Estimates only: a machine-learned model predicted what each named method would give, and no value below is a calculation or measurement. Some random noise has been added.

For substitutional La on the Ge site paired with Pd at an interstitial site at nearest-neighbour distance in SiGe (remark: all defects neutral), the binding energy expected from ML-HSE06 is 2.13 eV.
The neutral complex binding energy that ML-HSE06 assigns to Na occupying one Ga site as a nearest neighbour of a single Cl interstitial in β-Ga2O3 is about 2.28 eV.
The relaxed work of adhesion for Ag(111)/delafossite-type PdCoO2(01-12) with 3.5 atoms/nm² of H between film and substrate (remark: not checked against measurements), according to ML-r2SCAN, is about 1.0 J/m².
The neutral-pair binding energy (positive when the pair is more stable than its separate neutral parts) obtained with ML-HSE06 for the defect formed when an empty Ti lattice site captures interstitial Pt in TiO2 (P42/mnm) is 8.75 eV.
ML-HSE06 | the S3V complex in Si (Fd-3m) after capturing an interstitial Co atom | interstitial binding energy (relative to the existing neutral cluster and a distant neutral interstitial, positive if bound) | 1.9 eV
The value we adopt for the ML-r2SCAN+rVV10 relaxed separation energy per unit area of the Pt3Sn(111)/rhombohedral trifluoride-type AlF3(01-12) interface with 4.2 atoms of N per square nanometre (remark: this method failed a lab check: a work of adhesion's change between two substrates) is 0.46 J/m².
ML-r2SCAN predicts the segregation energy for Mo8P5 (relaxed from COD 1527600) on Si(111) with a single Sc interstitial at the interface (remark: an idealized interface) to be about -3.15 eV.
Based on ML-r2SCAN, the relaxed separation work (lower of the values for leaving the impurity on the film or on the substrate) for the Co(0001)/Ta2O5(100) (B-type pentoxide structure) stack with 1/2 ML of Zr between the layers (remark: not checked against measurements) is estimated at about 2.55 J/m2.
At the ML-HSE06 level, the neutral-pair binding energy (positive when the pair is more stable than its separate neutral parts) for an extra Cr atom between lattice sites next to a single Se atom replacing Si in silicon is about 0.73 eV.
The value we adopt for the ML-HSE06 incremental interstitial binding energy of the defect in germanium made by adding an extra Pd atom between lattice sites to the Si2V complex (remark: all defects neutral) is about 3.54 eV.
Within ML-r2SCAN+rVV10, the relaxed separation work (lower of the values for leaving the impurity on the film or on the substrate) for the Ir(001)/NaF(001) (rock salt structure) junction incorporating 4.3e14 atoms/cm² of Ti (remark: this method failed a lab check: a work of adhesion's change between two substrates) comes to 1.5 J/m2.
What does ML-HSE06 give for the attachment energy (one extra neutral interstitial joining a neutral cluster, positive if bound) of silicon containing interstitial Sc attached to a vacant site bordered by one Te in substitutional positions? 3.3 eV.
Method: ML-r2SCAN; property: interfacial dopant segregation energy; structure: one Te atom in place of a host Si atom in the interfacial region of La3In/Si(001) (remark: an idealized interface); value: -3.3 eV.
Question: For the nearest-neighbour pair of Ni on the Zr sublattice and substitutional Ni on the Zr site in ZrO2, what is the defect binding energy (pair and separate parts all uncharged, positive means bound) in ML-HSE06? Answer: about 0.7 eV.
For the pair binding energy (energy of the isolated neutral defects minus that of the neutral pair) for SrTiO3 (I4/mcm) containing a single Cu interstitial and a single Mo atom replacing Sr as nearest neighbours, the ML-HSE06 value is 2.2 eV.
Q: What is the ML-r2SCAN interfacial work of separation for the In(101)-on-ZnO(11-20) (wurtzite structure) interface carrying 12.1 atoms/nm² of Cl (remark: not checked against measurements)? A: 0.8 J/m².
When one Zr atom in an interstitial position and an empty Ga lattice site in adjacent positions in the GaP lattice is treated with ML-HSE06, the pairing energy (isolated neutral defects minus neutral pair, positive if bound) is 5.4 eV.
